Learned estimates of DFT results for possibly hypothetical materials (not first-principles results):

According to ML-r2SCAN, the (0 0 1) surface of neodymium orthoantimonate (NdSbO4) [No. 2] (remark: 4f levels left out) has an E_vac − E_VBM of 5.93 eV.
According to ML-r2SCAN+rVV10, an Ac2Cl5CuLa4O13W2(1 0 0) slab [No. 2] has an E_vac − E_VBM of 5.01 eV.
At the ML-r2SCAN level, a Mg3S8V2(1 0 -1) slab [No. 4] shows an E_vac − E_VBM of 6.35 eV.
At the ML-r2SCAN level, the (001) surface of Rb3CuSi4 [Pmmn] shows an E_vac − E_VBM of 1.80 eV.
According to ML-r2SCAN, a GeO32Sn7Sr16(2 0 -1) slab [No. 12] has an E_vac − E_VBM of 4.32 eV.
At the ML-r2SCAN+rVV10 level, the (010) surface of Ag2ZnSiS4 [Pc] shows an E_vac − E_VBM of 6.16 eV.
At the ML-r2SCAN level, the (201) surface of CeHfGe2O8 [P4/m] shows an E_vac − E_VBM of 7.05 eV.
According to ML-r2SCAN, a Mg4MoNb2O12(10-17) slab [No. 148] has an E_vac − E_VBM of 7.20 eV.